Surrogate-model predictions for real and hypothetical materials (not calculations):

ordered SnSe0.75S0.25(021) surface [P2], from the bulk band edges by ML-HSE06 -> ionisation energy 4.88 eV
β-AgGaO2(110) surface, from the bulk band edges by ML-r2SCAN -> ionisation energy 6.41 eV
ZrP2O6(100) surface [P42/m], from the bulk band edges by ML-r2SCAN -> ionisation energy 7.90 eV
CaHfGe2O7(001) surface [C2], from the bulk band edges by ML-HSE06 -> ionisation energy 9.49 eV
IrBe4Al [F-43m], (110) surface, from the bulk band edges by ML-HSE06 -> ionisation energy 4.85 eV
CuPSe2(100) surface [C2/c], from the bulk band edges by ML-r2SCAN+rVV10 -> ionisation energy 4.99 eV
BeAl2SiN4 [Pc], (032) surface, from the bulk band edges by ML-r2SCAN -> ionisation energy 6.50 eV
Cr3SbO6(010) surface [P2/c], from the bulk band edges by ML-HSE06 -> ionisation energy 5.73 eV
CaPtMoO6(0001) surface [P312], from the bulk band edges by ML-r2SCAN+rVV10 -> ionisation energy 5.12 eV
NiGe4O9(10-10) surface [P321], from the bulk band edges by ML-HSE06 -> ionisation energy 9.29 eV
Sr(ClO2)2(010) surface [Ccce], from the bulk band edges by ML-HSE06 -> ionisation energy 7.38 eV
Sr2CeO4(110) surface [Pbam], from the bulk band edges by ML-r2SCAN -> ionisation energy 3.88 eV